crystal & symmetry & case & theory & remark & result \\
\hline
KLaTe$_{2}$ (potassium lanthanum telluride) & R-3m & chlorine on the tellurium site (ClTe) & ML-HSE06 & further charges may be stable & trap level E$_{t}$ − E$_{v}$ (+/0) 2.16 eV \\
a-IGZO (Ga:Zn:In = 41:36:23) & - & - & ML-r2SCAN+rVV10 & a learned potential made the glass & density (d) 5.75 g/cm3 \\
Tl$_{2}$PbSiSe$_{4}$ & I-42m & - & ML-HSE06 with spin-orbit coupling where it matters, averaged at 300 K, over all directions & - & average effective mass of holes with the HSE06 hybrid functional 0.48 m_e \\
amorphous Hf72La17Al11 oxynitride with 34% N & - & - & ML-r2SCAN with HSE06's shift & a learned potential made the glass; this method failed a lab check & predicted optical band gap E$_{g}$ from the Tauc plot 3.62 eV \\
Ta20Os7Au3 & Amm2 & - & ML-r2SCAN & - & bulk modulus B 257 GPa \\
a-Ta$_{21.6}$Y$_{6.4}$Al$_{4.2}$O$_{63.7}$N$_{4.1}$ & - & - & ML-r2SCAN+rVV10 & a learned potential made the glass & formation energy -3.12 eV atom⁻¹ \\
Os$_{4}$Al$_{7}$Si (osmium aluminum silicide) & P4mm & - & ML-r2SCAN & - & predicted band gap E$_{g}$ 0.00 eV \\
Y3VO4 & Pmm2 & (001) surface & an ML model of the study of adsorption in HSE06 (starting from r2SCAN's structures) & - & hybrid-DFT (HSE06) adsorption energy for *H -0.92 eV \\
Ba$_{2}$YPuO$_{6}$ (barium yttrium plutonium oxide) & C2/m & (20-1) slab, from the bulk band edges & ML-r2SCAN & - & E$_{vac}$ − E$_{VBM}$ 3.48 eV \\
BaTc on amorphous ZrO2 & - & - & ML-r2SCAN & a learned potential made the glass; this method failed a lab check & effective work function 3.54 eV \\
amorphous Hf40Ga38B22 oxide & - & - & ML-r2SCAN+rVV10 & a learned potential made the glass & density (d) 6.54 g/cm3 \\
CaCd$_{2}$P$_{2}$(10-11)/CaS(100) interface & - & - & ML-r2SCAN+rVV10 with HSE06 band edges & - & valence band offset E$_{v}$(CaCd$_{2}$P$_{2}$) − E$_{v}$(CaS) 1.69 eV \\